- C<sub>3</sub>GaNd<sub>3</sub> in No. 176, C self-interstitial: ML-r2SCAN with HSE06 band edges (remark: further charges may be stable; 4f levels left out) trap level E<sub>t</sub> − E<sub>v</sub> (+/0) 0.5 eV
- CuInMg<sub>2</sub>Se<sub>4</sub> in No. 121, Mg on the Cu site: ML-DFT-HSE06 (remark: further charges may be stable) trap level E<sub>t</sub> − E<sub>v</sub> (+/0) 1.8 eV
- AsGa<sub>2</sub>Sb in No. 122, As self-interstitial: ML-DFT-HSE06 (remark: further charges may be stable) trap level E<sub>t</sub> − E<sub>v</sub> (+/0) 0.4 eV
- Li<sub>5</sub>P<sub>3</sub>Si in No. 9, Li-site vacancy: ML-r2SCAN with HSE06 band edges (remark: further charges may be stable) trap level E<sub>t</sub> − E<sub>v</sub> (+/0) 0.2 eV
- barium orthovanadate in No. 166, H in an interstitial position: ML-DFT-HSE06 (remark: further charges may be stable) trap level E<sub>t</sub> − E<sub>v</sub> (+/0) 3.7 eV
- AlGePSr<sub>2</sub> in No. 11, O substitutional on P: ML-DFT-HSE06 (remark: further charges may be stable) trap level E<sub>t</sub> − E<sub>v</sub> (+/0) 0.6 eV
- Mg<sub>2</sub>OSe in No. 122, F substitutional on Se: ML-DD-RSH-CAM (remark: further charges may be stable) trap level E<sub>t</sub> − E<sub>v</sub> (+/0) 3.9 eV
- calcium ethanedioate in No. 53, Cl substitutional on O: ML-r2SCAN with HSE06 band edges (remark: further charges may be stable) trap level E<sub>t</sub> − E<sub>v</sub> (+/0) 2.7 eV
- CdO<sub>2</sub>Zn in No. 166, In substitutional on Cd: ML-DD-RSH-CAM (remark: further charges may be stable) trap level E<sub>t</sub> − E<sub>v</sub> (+/0) 2.6 eV
- Cu2MgGeTe2Se2 in Fmm2, Pr on Mg's site: ML-r2SCAN+rVV10 with HSE06 band edges (remark: further charges may be stable; 4f levels left out) trap level E<sub>t</sub> − E<sub>v</sub> (+/0) 0.8 eV
- strontium gallium tantalate in No. 87, W substitutional on Ta: ML-r2SCAN with HSE06 band edges (remark: further charges may be stable) trap level E<sub>t</sub> − E<sub>v</sub> (+/0) 3.9 eV
- InN<sub>3</sub>Sr<sub>3</sub> in No. 176, N on the Sr site: ML-r2SCAN with HSE06 band edges (remark: further charges may be stable) trap level E<sub>t</sub> − E<sub>v</sub> (+/0) 1.2 eV
- Mg2HgCdSe4 in I-42m, Mn on Mg's site: ML-r2SCAN+rVV10 with HSE06 band edges (remark: further charges may be stable) trap level E<sub>t</sub> − E<sub>v</sub> (+/0) 0.2 eV
- PdS<sub>2</sub>Sr in No. 63, Cr substitutional on Pd: ML-DD-RSH-CAM (remark: further charges may be stable) trap level E<sub>t</sub> − E<sub>v</sub> (+/0) 0.8 eV
- Mn2Tl3V15Zn4Se30 in P-1, interstitial Tl: ML-r2SCAN+rVV10 with HSE06 band edges (remark: further charges may be stable) trap level E<sub>t</sub> − E<sub>v</sub> (+/0) 1.0 eV
- SeSr<sub>4</sub>Te<sub>3</sub> in No. 160, Gd substitutional on Sr: ML-DFT-HSE06 (remark: further charges may be stable; 4f levels left out) trap level E<sub>t</sub> − E<sub>v</sub> (+/0) 2.7 eV
- As<sub>4</sub>Ga<sub>2</sub>SiZn in No. 121, Sn substitutional on Ga: ML-DFT-HSE06 (remark: further charges may be stable) trap level E<sub>t</sub> − E<sub>v</sub> (+/0) 1.7 eV
- aluminium sulphide in No. 167, Al self-interstitial: ML-DD-RSH-CAM (remark: further charges may be stable) trap level E<sub>t</sub> − E<sub>v</sub> (+/0) 3.4 eV
- Np<sub>2</sub>Rb<sub>3</sub>S<sub>6</sub>Tl in No. 12, Ba substitutional on Rb: ML-r2SCAN+rVV10 with HSE06 band edges (remark: further charges may be stable) trap level E<sub>t</sub> − E<sub>v</sub> (+/0) 1.4 eV
- Cl<sub>6</sub>Li<sub>2</sub>O<sub>18</sub>Pt in No. 143, H in an interstitial position: ML-DFT-HSE06 (remark: further charges may be stable) trap level E<sub>t</sub> − E<sub>v</sub> (+/0) 2.1 eV
- AgBr<sub>3</sub>Cd in No. 194, Cd self-interstitial: ML-r2SCAN+rVV10 with HSE06 band edges (remark: further charges may be stable) trap level E<sub>t</sub> − E<sub>v</sub> (+/0) 2.0 eV
- Be<sub>15</sub>CaS<sub>6</sub>SnTe<sub>11</sub> in No. 2, S-site vacancy: ML-DD-RSH-CAM (remark: further charges may be stable) trap level E<sub>t</sub> − E<sub>v</sub> (+/0) 1.2 eV
- SrAl2O4 in P6322, Al on Sr's site: ML-r2SCAN with HSE06 band edges (remark: further charges may be stable) trap level E<sub>t</sub> − E<sub>v</sub> (+/0) 4.3 eV
- C<sub>10</sub>H<sub>8</sub>N<sub>6</sub>Se<sub>2</sub>Zn in No. 64, O substitutional on N: ML-r2SCAN+rVV10 with HSE06 band edges (remark: further charges may be stable) trap level E<sub>t</sub> − E<sub>v</sub> (+/0) 2.1 eV